Output of a DFT surrogate for real and hypothetical materials.

[ML-r²SCAN] rhombohedral Rb4LiCe3S8 (rubidium lithium cerium sulfide) (space group R-3m, no. 166): resistivity at 300 K = 158 μΩ cm
[ML-r²SCAN] orthorhombic Y3MgZn intermetallic (space group Cmcm, no. 63): resistivity at 300 K = 87 μΩ cm
[ML-r²SCAN] tetragonal As2Ni (space group I4/mmm, no. 139): resistivity at 300 K = 15.8 μΩ cm
[ML-PBEsol + SOC] BaPdAl2 (space group Cmcm): resistivity at 300 K = 29.6 μΩ cm